Estimated by a model fitted to DFT

## In(110) [I4/mmm] grown on BaTe2(112) [I4/mcm]
ML-predicted r²SCAN+rVV10 results
remark: this method failed a lab check: work of separation
work per unit area to separate the interface into two free surfaces: 0.7 J/m^2

## TaNi2(001) [I4/mmm] grown on Zr(10-11) [P63/mmc]
ML-predicted r²SCAN+rVV10 results
work per unit area to separate the interface into two free surfaces: 4.6 J/m^2

## Ti2N(110) [P42/mnm] grown on CsBr(110) [Pm-3m]
ML-predicted r²SCAN+rVV10 results
remark: this method failed a lab check: work of separation
work per unit area to separate the interface into two free surfaces: 0.7 J/m^2

## P63/mmc PtSb(10-10) on Im-3m Mo(100)
ML-predicted r²SCAN+rVV10 results
work per unit area to separate the interface into two free surfaces: 3.1 J/m^2

## LaTaO4(001) [P21/c] grown on GaN(110) [F-43m]
ML-predicted r²SCAN+rVV10 results
work per unit area to separate the interface into two free surfaces: 1.4 J/m^2

## YSi(010) [Cmcm] grown on Ni5Ge3(100) [C2]
ML-predicted r²SCAN+rVV10 results
work per unit area to separate the interface into two free surfaces: 3.1 J/m^2

## HfMo2(110) [Fd-3m] grown on Ir(110) [Fm-3m]
ML-predicted r²SCAN+rVV10 results
work per unit area to separate the interface into two free surfaces: 6.8 J/m^2

## MoSi-terminated Mo3Si(001) with a Ce(111) overlayer
ML-predicted r²SCAN+rVV10 results
remark: this method has passed no lab check, and failed one on pairs that react
reversible work per unit area to separate the interface into two free surfaces: 3.2 J/m^2

## W5Si3(110) [I4/mcm] grown on ZnWO4(010) [P2/c]
ML-predicted r²SCAN+rVV10 results
remark: this method failed a lab check: work of separation
work per unit area to separate the interface into two free surfaces: 1.5 J/m^2

## HfRu(110) [Pm-3m] grown on Si3N4(10-10) [P63/m]
ML-predicted r²SCAN+rVV10 results
remark: this method failed a lab check: work of separation
work per unit area to separate the interface into two free surfaces: 3.7 J/m^2

## YPd3(111) [Pm-3m] grown on BaAg5(0001) [P6/mmm]
ML-predicted r²SCAN+rVV10 results
work per unit area to separate the interface into two free surfaces: 2.5 J/m^2

## Ti3B4(001) [Immm] grown on CeO2(110) [Fm-3m]
ML-predicted r²SCAN+rVV10 results
remark: this method failed a lab check: work of separation
work per unit area to separate the interface into two free surfaces: 2.8 J/m^2

## AlP(100) [F-43m] grown on Cu3TaSe4(100) [P-43m]
ML-predicted r²SCAN+rVV10 results
work per unit area to separate the interface into two free surfaces: 1 J/m^2

## RbF(100) [Fm-3m] grown on BaO(100) [Fm-3m]
ML-predicted r²SCAN+rVV10 results
work per unit area to separate the interface into two free surfaces: 0.7 J/m^2

## Mo2N(101) [I41/amd] grown on InGaSb2(100) [P-4m2] [zincblende (110)]
ML-predicted r²SCAN+rVV10 results
remark: this method failed a lab check: work of separation
work per unit area to separate the interface into two free surfaces: 3 J/m^2

## Cu2SnTe3(010) [Imm2] grown on W5Si3(110) [I4/mcm]
ML-predicted r²SCAN+rVV10 results
work per unit area to separate the interface into two free surfaces: 2.3 J/m^2